| Compound | Method | Remark | Electron Schottky barrier [eV] |
|---|---|---|---|
| film of IrGe(001) on AlN(0001)A, coincidence cell 2 | ML-r2SCAN+rVV10 with HSE06 band edges | this method failed a lab check | 2.99 |
| film of AuSn(101̄0) on PdS₂(001) | ML-r2SCAN+rVV10 with HSE06 band edges | this method failed a lab check | 0.26 |
| film of TiAl(110) on SnSe(100) (Pnma) | ML-r2SCAN+rVV10 with HSE06 band edges | this method failed a lab check | 0.15 |
| film of SrMg(111) on Na₂S(111) | ML-r2SCAN+rVV10 with HSE06 band edges | this method failed a lab check | 0.23 |
| film of Hf(0001) on AgCu₂PS₄(110) | ML-r2SCAN+rVV10 with HSE06 band edges | this method failed a lab check | 1.66 |
| I4/mmm MoSi2(101) on I-42m Zr3GeO8(101), fit 2 | ML-r2SCAN+rVV10 with HSE06 band edges | this method failed a lab check | 1.58 |
| P213 CoSi(100) on Fm-3m KI(100) | ML-r2SCAN+rVV10 with HSE06 band edges | this method failed a lab check | 1.82 |
| film of Na(110) on RbLaS₂(101̄4), coincidence cell 2 | ML-r2SCAN+rVV10 with HSE06 band edges | this method failed a lab check | 0.36 |